Estimates for ideal, clean interfaces

Calculations on P213 CoSi(100) on Fd-3m PrMg2(111) with ML-estimated r2SCAN+rVV10 yield a work of separation W_sep of 2.9 J/m^2. With ML-estimated r2SCAN+rVV10, we obtain for Sc5Si3 (0001) on top of Hf5Al3N (0001) a work of separation W_sep of 4.23 J/m^2. Calculations on Fd-3m CoCr2O4(110) on Pnma LaYO3(001) with ML-estimated r2SCAN+rVV10 yield a work of separation W_sep of 2.58 J/m^2. Calculations on Sb (0001) in contact with VC (110) with ML-estimated r2SCAN+rVV10 (remark: this method has passed no lab check, and failed one on pairs that react) yield a work of separation W_sep of 1.48 J/m^2. Calculations on Zr(0001) on RhSi(110) (FeSi structure) with ML-estimated r2SCAN+rVV10 (remark: this method has passed no lab check, and failed one on pairs that react) yield a work of separation W_sep of 3.96 J/m^2. Calculations on NbP (101) on top of Pt5Se4 (001) with ML-estimated r2SCAN+rVV10 yield a work of separation W_sep of 1.8 J/m^2. Calculations on Fm-3m Al(111) on I222 Ag2BaSnS4(100) with ML-estimated r2SCAN+rVV10 (remark: this method failed a lab check: work of separation) yield a work of separation W_sep of 0.86 J/m^2. With ML-estimated r2SCAN+rVV10, we obtain for R3m ZrCl2(0001) on P42/mnm MgF2(110) a work of separation W_sep of 0.23 J/m^2. Calculations on Ru7B3 (10-10) on top of BaI2 (001) with ML-estimated r2SCAN+rVV10 (remark: this method failed a lab check: work of separation) yield a work of separation W_sep of 1.13 J/m^2. With ML-estimated r2SCAN+rVV10, we obtain for I4/mmm ZrAl3(001) on Pm-3m BaSnO3(110) (remark: this method failed a lab check: work of separation) a work of separation W_sep of 2.51 J/m^2. Calculations on Cmce Ga(111) on P63/mmc PtSn(10-10) with ML-estimated r2SCAN+rVV10 yield a work of separation W_sep of 1.82 J/m^2. With ML-estimated r2SCAN+rVV10, we obtain for I4/mmm Dy2O2Te(103) on F-43m InAs(110) a work of separation W_sep of 0.58 J/m^2. With ML-estimated r2SCAN+rVV10, we obtain for LaPb3 (111) on top of SrAu2O4 (100) (remark: this method failed a lab check: work of separation) a work of separation W_sep of 2.55 J/m^2. Calculations on BaTe (100) on top of CsPbF3 (110) with ML-estimated r2SCAN+rVV10 yield a work of separation W_sep of 0.42 J/m^2. Calculations on Cu2GeTe3 (101) on top of SrAgP (0001) with ML-estimated r2SCAN+rVV10 (remark: this method failed a lab check: work of separation) yield a work of separation W_sep of 1.03 J/m^2. With ML-estimated r2SCAN+rVV10, we obtain for Pt (100) on top of CdTe (100) (remark: this method failed a lab check: work of separation) a work of separation W_sep of 2.59 J/m^2.